Note: every value here is a machine-learned estimate of the named method's result; none was calculated or measured. Some random noise has been added.

The table lists the ML-estimated r2SCAN meta-GGA segregation energy (minimum dopant energy over interface sites minus its energy within the semiconductor) for Sb on Ge (110) with one Ta atom in an interstitial position at the interface (remark: an idealized interface) as -2.4 eV.
According to ML-estimated r2SCAN meta-GGA, the segregation energy per atom (most stable interface position minus a position inside the semiconductor) for a single Nb interstitial where amorphous Mg₀.₈Al₀.₂O₁.₁ meets Si (100) (remark: an idealized interface; a learned potential made the glass) equals about 1.3 eV.
The binding energy (energy cost of separating the pair) for neutral defects that ML-estimated HSE06 hybrid DFT assigns to Ga on Si's site next to interstitial Zr in zinc-blende SiGe (F-43m, an ordered alloy) is about 1.85 eV.
The segregation energy that ML-estimated r2SCAN meta-GGA assigns to the Ru_i defect at the interface of Si (100) with an overlayer of NiZn (relaxed from COD 1538139) (remark: an idealized interface) is about -3.0 eV.
The table lists the ML-estimated r2SCAN+rVV10 work of separation after relaxation for a layer of CuAu (101) on a substrate of Ta₂C (011̄1) with N at an areal density of 3.8 nm^-2 sandwiched between them (remark: this method has passed no lab check, and failed one on pairs that react) as about 2.1 J m-2.
The ML-estimated r2SCAN+rVV10 work of separation (relaxed, with the impurity staying on whichever surface gives the lower energy) for the Ru (0001)/ε-TaN-type TaN (112̄0) junction incorporating C at 12.5 atoms per nm² (remark: this method has passed no lab check, and failed one on pairs that react) is 2.2 J m-2.
The ML-estimated r2SCAN meta-GGA prediction for the solute segregation energy (energy with the dopant at its preferred interface site less that with it in the semiconductor) of the O_i defect sitting between the TiGe₂ film and the SiGe (100) surface (remark: an idealized interface) is about -2.0 eV.
The predicted pair binding energy for neutral defects (positive means attraction) for Ga on Zn's site next to Ge on Zn's site in zinc-blende ZnSe (F-43m), using ML-estimated HSE06 hybrid DFT, is 0.30 eV.
For the film-substrate work of separation (including relaxation, with the impurity remaining on the surface where it is more stable) for C49-type TiSi₂ (010) coated with CuAu (101), with Ti at a dose of 1.3e15 cm^-2 at the boundary (remark: this method has passed no lab check, and failed one on pairs that react), the ML-estimated r2SCAN+rVV10 value is 3.9 J m-2.
If you need the binding energy (> 0 is attractive) for neutral defects for tantalum on the silicon site complexed with hydrogen on the germanium site in zincblende Si0.5Ge0.5 (compositionally ordered alloy), ML-estimated HSE06 hybrid DFT gives 3.03 eV.
Modelling the Re/Si (100) heterointerface hosting the Hf interstitial (remark: an idealized interface) with ML-estimated r2SCAN meta-GGA, one finds that the segregation energy (dopant energy at the best interface site minus that inside the semiconductor) is -3.9 eV.
The separation energy per unit area (after relaxation, impurity kept on the side that minimizes the energy) that ML-estimated r2SCAN+rVV10 assigns to a film of Sn (100) on tungsten carbide-type TaN (101̄0) with 0.38 ML of Cr at the interface (remark: this method has passed no lab check, and failed one on pairs that react) is 1.5 J m-2.
With the ML-estimated HSE06 hybrid DFT functional, the association energy (neutral pair from neutral constituents, isolated defects minus complex) for a vacancy of Hf next to Co on Hf's site in HfO2 (Pca21) works out to 0.12 eV.
